Within ML-r2SCAN, La3(TeO6)(BO3) (P63) (at 300 K) is found to have a lattice thermal conductivity in 100 nm grains of 2.0 W/(m K).

Within ML-r2SCAN, ZrMn5 (C2/m) is found to have an absorption of a small sphere in water (700 to 1350 nm) of 4.3 μm²/μm³.

Within ML-r2SCAN, ZrMoGa3 (C2/m) is found to have an elastic constant (C11) of 228 GPa.

DyBi2O4I (P6_3, no. 173) (at 300 K) was studied in ML-r2SCAN, where its lattice thermal diffusivity equals 1.9 mm²/s.